Estimates, from a fitted model

# ML-estimated thermal conductivity κ [W/(m K)]; ML-estimated Debye temperature [K]; ML-estimated volume per atom [Å³]; ML-estimated enthalpy of formation [eV/at.]; ML-estimated bulk modulus [GPa]
Yb3Fe5O12 = 5.2 477 11.8 -2.5 160
TbCu2Sb2 = 17.9 242 21 -0.56 79
Ge0.85Bi0.15 = 10.9 256 23 0.05 60
Fe2SeO5 = 4.01 400 12.4 -1.4 90
Li2Zn2O3 = 6.6 518 10.3 -1.9 100
Tm2MgGe2 = 16.2 330 22 -0.8 80
NaTlI2 = 0.369 115 37 -1.0 14
Ti5GaAs2 = 7.3 403 16.1 -0.8 130
Mo0.11W0.89S2 = 87 264 17.7 -0.9 57
Ca3GaP3 = 2.47 381 23 -1.1 56
Nd6ScV2SbO18 = 1.56 410 13.9 -3.3 120
TeNb3Sb5 = 7.0 318 23 -0.38 110
Ho3Al5O12 = 9.3 638 10.7 -3.7 190
Ca3O25P6Sn3Zn = 2.77 489 12.5 -2.6 80
BiBaS = 4.36 155 33 -1.4 38
P2PdS6 = 8.2 205 22 -0.31 18
RbTmSe2 = 2.29 221 29 -2.0 41
Ag0.28Ge0.72 = 12.8 251 19.8 0.08 74
Ba0.06Cr0.94SiTe3 (R-3) = 1.01 220 28 -0.34 35
LiLu(CrSe4)2 = 1.31 237 22 -0.9 54
LiCd4BAs4 = 2.28 216 22 -0.18 54
SSi2 = 17.3 408 20 -0.38 39
Yb2Dy2Lu2Si6O21 (C2/m) = 4.40 476 12.7 -3.5 150
Ta0.74Mo0.26B2 = 54 666 8.8 -0.60 310
Mg8SiGe3 = 3.90 496 22 -0.33 54
Ba11Pd2Se8 = 2.12 184 34 -1.9 40
Y0.3Zr0.7Sn5.87 = 14.1 220 25 -0.29 62
Tl9BiSe6 = 0.368 118 29 -0.34 28
BiSe3 = 0.91 155 27 -0.22 28
Ca3CdGa6Co2S16 = 1.27 285 21 -1.1 48
Ca0.13Pb0.87HfO3 (Pm-3m) = 2.06 365 14.0 -2.8 140
MgSe3 = 1.57 229 24 -0.70 33